Estimated by a model fitted to DFT

## Hf(10-10) on top of Gd2BiO2(103)
ML-r²SCAN+rVV10 results
work per unit area to separate the interface into two free surfaces: 2.98 J m⁻²

## P-6m2 MoC(11-20) on Pm-3m TmAu(111)
ML-r²SCAN+rVV10 results
work per unit area to separate the interface into two free surfaces: 3.15 J m⁻²

## Ta2Se3(10-1) on top of MgAg(110)
ML-r²SCAN+rVV10 results
work per unit area to separate the interface into two free surfaces: 0.83 J m⁻²

## V2C(110) on top of ScAlO3(001)
ML-r²SCAN+rVV10 results
remark: this method failed a lab check: work of separation
work per unit area to separate the interface into two free surfaces: 2.6 J m⁻²